Estimates from a network trained on simulations for materials that may not exist:

[ML-r²SCAN+rVV10] C10H8CdN2O4Cr (P-42_1m, no. 113): electron mass parallel to the c-axis = 11.6 m_e
[ML-r²SCAN] BaSnGeO5 (C2/c, no. 15): electron mass parallel to the c-axis = 0.32 m_e
[ML-r²SCAN+rVV10] Ba7LiN4ClF2 (P-4): electron mass parallel to the c-axis = 0.84 m_e
[ML-r²SCAN] Li3Pm2Lu3Ge3O15 (P-1, no. 2): electron mass parallel to the c-axis = 0.47 m_e
[ML-r²SCAN] K4Zn2SnGe (Amm2): electron mass parallel to the c-axis = 0.95 m_e
[ML-r²SCAN+rVV10] LaHfSbO6 (P-1, no. 2): electron mass parallel to the c-axis = 0.84 m_e
[ML-r²SCAN] vanadyl arsenate (VO(AsO4)) (P4/n, no. 85): electron mass parallel to the c-axis = 10.3 m_e
[ML-r²SCAN+U] La2O2(AsO4)(As2O7) (P2_1/c, no. 14): electron mass parallel to the c-axis = 16.5 m_e
[ML-r²SCAN] Rb2NpTa3O9 (P6_3/m, no. 176): electron mass parallel to the c-axis = 1.04 m_e
[ML-r²SCAN+rVV10] K3LuP2 (Ibam): electron mass parallel to the c-axis = 0.35 m_e
[ML-r²SCAN] NaNbGeO5 (C2/c): electron mass parallel to the c-axis = 0.41 m_e
[ML-r²SCAN+rVV10] BaSrMn2S4 (P2_1/m, no. 11): electron mass parallel to the c-axis = 0.99 m_e
[ML-r²SCAN+U+rVV10] GeMn3O8 (R-3m, no. 166): electron mass parallel to the c-axis = 2.26 m_e
[ML-r²SCAN+rVV10] CaNa2(TiO3)2 (P-3, no. 147): electron mass parallel to the c-axis = 13.5 m_e
[ML-r²SCAN+rVV10] BeGe6H5Br2N5 (Pm, no. 6): electron mass parallel to the c-axis = 1.39 m_e
[ML-r²SCAN] NaTaTe3 (R-3c): electron mass parallel to the c-axis = 1.02 m_e